Learned estimates of DFT results for known or invented materials.

Calculations on the Rh_Sn + Sn_Rh antisite pair in orthorhombic CaRhSn [Pnma, No. 62] (charge: 0) with ML-r2SCAN meta-GGA yield a formation energy of a close antisite pair of 1.92 eV. With ML-r2SCAN meta-GGA, we obtain for monoclinic Ag$_{4}$Zn$_{4}$In [C2, No. 5] a shear elastic modulus of 25.1 GPa. Calculations on Co3Ni2B4Pd [P2/m] with ML-DFT (PBEsol) yield an electrical resistivity at 300 K of 23.9 μΩ cm. With ML-r2SCAN meta-GGA, we obtain for the (100) tetragonal YZr$_{2}$S surface [P4$_{2}$/n, No. 86] a surface energy σ of 1.36 J/m^2. With ML-r2SCAN+U, we obtain for the (001) orthorhombic FeVSbO$_{6}$ surface [Pbcn, No. 60] (from the bulk band edges) an E$_{vac}$ − E$_{VBM}$ of 6.57 eV. With ML-r2SCAN+rVV10, we obtain for the (001) tetragonal NaMgSb surface [P4/nmm, No. 129] an E$_{vac}$ − E$_{VBM}$ of 3.29 eV. Calculations on monoclinic Mg$_{2}$Mn$_{3}$Al$_{3}$Co$_{3}$CuO$_{15}$ [Pc, No. 7] with ML-r2SCAN+U (remark: without LO-TO splitting) yield a highest phonon wavenumber at q = 0 (without LO–TO splitting) of 710 cm⁻¹. With ML-r2SCAN meta-GGA, we obtain for monoclinic Ti$_{3}$Nb$_{2}$Co$_{2}$ [C2/m, No. 12] a B$_{0}$ of 154 GPa.